These calculated values have been blurred a little, so none is exact

{"compound": "YOF", "space_group": "R-3m", "system": "interstitial bromine diffusion, rhombohedral, charge -1", "method": "approximate HSE06", "remark": "In r2SCAN a form with the displaced host atom further from the guest, or the host further rearranged, lies up to 0.3 eV below the lowest compact form", "kinetic barrier to long-range diffusion (within the (0 0 1) plane) [eV]": 0.87}
{"compound": "theta-Al2O3", "space_group": "C2/m", "system": "Ga on Al's site next to Hf on Al's site", "method": "approximate HSE06", "binding energy (positive if they attract) (Ga_Al(0) + Hf_Al(-1) → Ga_Al–Hf_Al(-1)) [eV]": 0.46}
{"compound": "quartz-type GeO2", "system": "P on the Ge sublattice and substitutional F on the O site side by side", "method": "approximate HSE06", "remark": "F_O–P_Ge(0) has rearranged away from the named sites", "neutral binding energy [eV]": 2.15}
{"compound": "α-quartz SiO2", "system": "nearest-neighbour pair of As occupying one Si site and the O vacancy", "method": "approximate HSE06", "transition level above valence band (0/-1) [eV]": 5.38}
{"compound": "monoclinic ZrO2", "system": "F_O-Nb_Zr pair", "method": "approximate HSE06", "binding energy (positive if they attract) (F_O(+1) + Nb_Zr(+1) → F_O–Nb_Zr(+2)) [eV]": -0.28}
{"compound": "wurtzite AlN", "space_group": "P63mc", "system": "Be on Al's site next to Ti on Al's site", "method": "approximate HSE06", "binding energy (positive if they attract) (Be_Al(-1) + Ti_Al(-1) → Be_Al–Ti_Al(-2)) [eV]": -0.46}
{"compound": "wurtzite GaN", "system": "substitutional Mg on the Ga sublattice beside substitutional Ge on the Ga sublattice", "method": "approximate HSE06", "binding energy with pair and constituents neutral [eV]": 3.45}
{"compound": "zircon-type HfSiO4", "system": "P on Si's site next to interstitial H", "method": "approximate HSE06", "remark": "the host may rearrange around P_Si–H_i(-6); some electrons of P_Si–H_i(-6) may be the host's own; P_Si–H_i(-6) may not be converged; some electrons of P_Si(-5) may be the host's own; P_Si(-5) may not be converged", "binding energy (positive if they attract) (P_Si(-5) + H_i(-1) → P_Si–H_i(-6)) [eV]": -0.34}
{"compound": "4H-SiC", "system": "Mg_Si substitutional defect and one Be atom in place of a host Si atom on neighbouring sites", "method": "approximate HSE06", "binding energy associated with Be_Si(-2) + Mg_Si(-1) → Be_Si–Mg_Si(-3) [eV]": -0.73}
{"compound": "diamond", "system": "Al-on-C substitution directly beside N substituting for C", "method": "approximate HSE06", "binding energy at E_F = mid-gap [eV]": 3.22}
{"compound": "hexagonal La2O3", "system": "Ge at a La site beside a Ge atom occupying a La site", "method": "approximate HSE06", "binding energy (positive if they attract) (Ge_La(-1) + Ge_La(+1) → Ge_La–Ge_La(0)) [eV]": 0.86}
{"compound": "monoclinic HfO2", "space_group": "P21/c", "system": "single F interstitial and substitutional Y on the Hf site side by side", "method": "approximate HSE06", "remark": "the host may rearrange around Y_Hf–F_i(-1); Y_Hf–F_i can rearrange into a lower defect", "position of the -1/-2 level above the VBM [eV]": 1.06}
{"compound": "cubic GaAs", "system": "substitutional S on the As sublattice beside substitutional Ga on the As sublattice", "method": "approximate HSE06", "binding energy (attraction positive) for Ga_As(0) + S_As(+1) → Ga_As–S_As(+1) [eV]": -0.32}
{"compound": "beta-Si3N4", "space_group": "P63/m", "system": "nearest-neighbor pair of Hf at a Si site and Hf in place of one Si atom", "method": "approximate HSE06", "remark": "some electrons of Hf_Si–Hf_Si(-3) may be the host's own", "-2/-3 level below the conduction band minimum [eV]": 0.42}
{"compound": "crystalline InGaZnO4, with Ga and Zn ordered in rows", "system": "V_Ga defect with a single Li atom replacing Zn as its nearest neighbour", "method": "approximate HSE06", "remark": "the host may rearrange around Li_Zn–v_Ga(+2); Li_Zn–v_Ga can rearrange into a lower defect; the host may rearrange around v_Ga(0); v_Ga can rearrange into a lower defect", "energy gain upon Li_Zn(+1) + v_Ga(0) + h⁺ → Li_Zn–v_Ga(+2) [eV]": 2.86}
{"compound": "MgO", "space_group": "Fm-3m", "system": "N substituting for O next to N in place of one O atom", "method": "approximate HSE06", "thermodynamic charge transition level (+2/-1) from the valence band [eV]": 1.81}
{"compound": "TiC", "system": "substitutional Zr on the Ti sublattice diffusing with a Ti vacancy, rock-salt", "method": "approximate r2SCAN", "remark": "The C atoms round a vacancy of Ti can bond to each other in many ways, of which a search meets only some", "migration barrier (in all three dimensions) [eV]": 5.01}
{"compound": "diamond cubic Si", "system": "interstitial sodium beside boron replacing a silicon atom", "method": "approximate HSE06", "E_B (neutral) [eV]": 1.35}
{"compound": "ZnSe", "system": "interstitial F atoms in charge state -1, zinc-blende", "method": "approximate HSE06", "kinetic barrier to long-range diffusion (in all three dimensions) [eV]": 1.84}
{"compound": "CaF2", "system": "Au interstitial with charge +1, fluorite-type", "method": "approximate r2SCAN", "rate-limiting migration barrier (in all three dimensions) [eV]": 0.73}
{"compound": "germanium (Ge)", "system": "interstitial vanadium diffusion, +2 charge state, unpaired electrons: 3", "method": "approximate DFT (r2SCAN)", "ΔE_m for 3D migration [eV]": 0.98}
{"compound": "β-Ga2O3", "system": "complex of N substituting for O and Sn substituting for Ga", "method": "approximate HSE06", "+1/0 level relative to the VBM [eV]": 1.08}
{"compound": "zinc-blende InP", "system": "V_P defect and a single O atom replacing P on neighbouring sites", "method": "approximate HSE06", "remark": "the host may rearrange around O_P–v_P(+2); the host may rearrange around O_P–v_P(0)", "+2/0 level, VBM-referenced [eV]": 0.36}
{"compound": "MoS2", "space_group": "P63/mmc", "system": "Pd migration by the interstitial mechanism, bulk 2H, charge 0", "method": "approximate r2SCAN", "hopping barrier for long-range diffusion (within the (0 0 1) plane) [eV]": 0.27}